ML-r2SCAN+rVV10 predicts that a-Nb–Se–S (48 at.% Nb, 22 at.% Se and 30 at.% S) (remark: a learned potential made the glass) has a Young's modulus of 88 GPa.
ML-r2SCAN+rVV10 predicts that a-Si-Al-P-O-N (cation ratio Si:Al:P = 56:23:21, N/(N+O) = 0.21) (remark: a learned potential made the glass) has a Young's modulus of 102 GPa.
ML-r2SCAN+rVV10 gives amorphous Si88Cu12 oxide (remark: a learned potential made the glass) a Young's modulus of 66 GPa.
ML-r2SCAN meta-GGA gives amorphous Ni73Si20Ta7 (remark: a learned potential made the glass; the modulus is about 15% above a fully relaxed glass's) a Young's modulus of 137 GPa.
ML-r2SCAN+rVV10 predicts that a-TaGeSiLaOx (Ta:Ge:Si:La = 38:35:15:12) (remark: a learned potential made the glass) has a Young's modulus of 71 GPa.
ML-r2SCAN+rVV10 gives amorphous Au61N25H14 at 2.469 g/cm³ (remark: a learned potential made the glass) a Young's modulus of 93 GPa.
ML-r2SCAN+rVV10 gives a-Si–Te–Se (60 at.% Si, 22 at.% Te and 18 at.% Se) (remark: a learned potential made the glass) a Young's modulus of 40.9 GPa.
ML-r2SCAN+rVV10 predicts that a-Ti–Ge–Se (22 at.% Ti, 32 at.% Ge and 46 at.% Se) (remark: a learned potential made the glass) has a Young's modulus of 40.8 GPa.
ML-r2SCAN+rVV10 predicts that Ag–P metallic glass (94 at.% Ag and 6 at.% P) (remark: a learned potential made the glass) has a Young's modulus of 56 GPa.
ML-r2SCAN+rVV10 predicts that a-Ga–In–Se–S (34 at.% Ga, 5 at.% In, 14 at.% Se and 47 at.% S) (remark: a learned potential made the glass) has a Young's modulus of 40.6 GPa.
ML-r2SCAN+rVV10 predicts that a-Si–B–O (85 at.% Si, 9 at.% B and 6 at.% O, mass density 2.183 g cm⁻³) (remark: a learned potential made the glass) has a Young's modulus of 108 GPa.
ML-r2SCAN+rVV10 gives amorphous Si54Mg46 oxynitride with 20% N (remark: a learned potential made the glass) a Young's modulus of 119 GPa.
ML-r2SCAN+rVV10 gives a-Ag–Ge–Si–S (20 at.% Ag, 25 at.% Ge, 16 at.% Si and 39 at.% S) (remark: a learned potential made the glass) a Young's modulus of 45.6 GPa.
ML-r2SCAN meta-GGA predicts that Mn–Fe–P metallic glass (73 at.% Mn, 6 at.% Fe and 21 at.% P) (remark: a learned potential made the glass; the modulus is about 15% above a fully relaxed glass's) has a Young's modulus of 115 GPa.
ML-r2SCAN+rVV10 predicts that a-Ge–Sb–Se (20 at.% Ge, 42 at.% Sb and 38 at.% Se) (remark: a learned potential made the glass) has a Young's modulus of 27.4 GPa.
ML-r2SCAN+rVV10 gives amorphous Si75Li21Y4 oxynitride with 71% N (remark: a learned potential made the glass) a Young's modulus of 174 GPa.
ML-r2SCAN meta-GGA predicts that Fe–La–P metallic glass (70 at.% Fe, 6 at.% La and 24 at.% P) (remark: a learned potential made the glass; the modulus is about 15% above a fully relaxed glass's) has a Young's modulus of 126 GPa.
ML-r2SCAN+rVV10 gives amorphous Ta95Te5 oxide (remark: a learned potential made the glass) a Young's modulus of 90 GPa.
ML-r2SCAN+rVV10 gives a-SnWOx (Sn:W = 51:49) (remark: a learned potential made the glass) a Young's modulus of 65 GPa.
ML-r2SCAN+rVV10 predicts that amorphous Ti55Se29W16 oxide (remark: a learned potential made the glass) has a Young's modulus of 65 GPa.
ML-r2SCAN+rVV10 predicts that a-ZnMgInSnOx (Zn:Mg:In:Sn = 33:27:20:20) (remark: a learned potential made the glass) has a Young's modulus of 114 GPa.
ML-r2SCAN+rVV10 predicts that amorphous Sr31B28Al23Si18 oxynitride with 27% N (remark: a learned potential made the glass) has a Young's modulus of 73 GPa.
ML-r2SCAN+rVV10 gives amorphous tantalum hafnium lanthanum oxide (Hf/(Ta+Hf+La) = 0.14, La/(Ta+Hf+La) = 0.07) (remark: a learned potential made the glass) a Young's modulus of 95 GPa.
ML-r2SCAN+rVV10 gives amorphous Si51Fe33Zr16 oxynitride with 28% N (remark: a learned potential made the glass) a Young's modulus of 111 GPa.